Machine-learning estimates, not calculations

According to ML-HSE, interstitial nitrogen neighboring a substitutional indium impurity at the hafnium site (N_i–In_Hf) in monoclinic hafnium(IV) oxide in #14 (remark: shallow levels aren't counted) has a transition level (0/2-) below E_c of 2.8 eV.